{"formula": "NiSi3P4(102) on top of SrBi2Ta2O9(100)", "xc": "ML-r²SCAN+rVV10 with HSE06 band edges", "valence-band edge of NiSi3P4 above that of SrBi2Ta2O9 [eV]": 2.98}
{"formula": "RbHgF3(100) on top of BaSb2O6(10-11)", "xc": "ML-r²SCAN+rVV10 with HSE06 band edges", "valence-band edge of RbHgF3 above that of BaSb2O6 [eV]": 1.07}
{"formula": "LiBr(100) on top of LaSF(001)", "xc": "ML-r²SCAN+rVV10 with HSE06 band edges", "valence-band edge of LiBr above that of LaSF [eV]": -0.52}
{"formula": "F-43m ScAuSn(100) on F-43m InP(110)", "xc": "ML-r²SCAN+rVV10 with HSE06 band edges", "valence-band edge of ScAuSn above that of InP [eV]": 1.29}
{"formula": "Fm-3m RbF(100) on P63mc GaN(10-10)", "xc": "ML-r²SCAN+rVV10 with HSE06 band edges", "valence-band edge of RbF above that of GaN [eV]": -3.91}
{"formula": "F-43m TmNiSb(110) on Pnma MoO3(100), fit 2", "xc": "ML-r²SCAN+rVV10 with HSE06 band edges", "remark": "4f levels left out", "valence-band edge of TmNiSb above that of MoO3 [eV]": 2.93}
{"formula": "PbS(110) on top of ZnSnSb2(100)", "xc": "ML-r²SCAN+rVV10 with HSE06 band edges", "valence-band edge of PbS above that of ZnSnSb2 [eV]": -0.54}
{"formula": "CaO2H2(0001) on top of SrTa2O6(101)", "xc": "ML-r²SCAN+rVV10 with HSE06 band edges", "valence-band edge of CaO2H2 above that of SrTa2O6 [eV]": -0.79}
{"formula": "TaBO4(100) on top of Ca2Ta2O7(110), lattice match 2", "xc": "ML-r²SCAN+rVV10 with HSE06 band edges", "valence-band edge of TaBO4 above that of Ca2Ta2O7 [eV]": -2.01}
{"formula": "CaMnO3(010) on top of cubic La2O3(110)", "xc": "ML-r²SCAN+rVV10 with HSE06 band edges", "valence-band edge of CaMnO3 above that of La2O3 [eV]": -0.35}
{"formula": "TiO2(101) (I41/amd) on top of Ca4Sb2O(001)", "xc": "ML-r²SCAN+rVV10 with HSE06 band edges", "valence-band edge of TiO2 above that of Ca4Sb2O [eV]": -3.69}
{"formula": "InS(010) on top of CaMg2N2(0001)", "xc": "ML-r²SCAN+rVV10 with HSE06 band edges", "valence-band edge of InS above that of CaMg2N2 [eV]": -1.22}